Approximate values from a learned model

Compound & Space group & System & Method & Remark & Result \\
\hline
trigonal Ir$_5$Ni$_6$Ga$_4$ & #156 & - & ML-r2SCAN meta-GGA & - & estimated band gap 0.00 eV \\
monoclinic Zn$_3$Se$_2$Te & #9 & $\mathrm{Te_{Zn}}$ defect & ML-DD-RSH-CAM & further charges may be stable & transition level above valence band (0/-1) 1.89 eV \\
monoclinic SrGe$_{16}$Hg$_7$Te$_8$Se$_{16}$ & #6 & - & ML-HSEsol & - & estimated band gap 0.83 eV \\
SiO$_2$–Ta$_2$O$_5$–TiO$_2$ glass (85.3 mol% SiO$_2$, 5.3 mol% Ta$_2$O$_5$, 9.5 mol% TiO$_2$) & - & - & an ML model of a learned potential & - & density 2.72 g/cm³ \\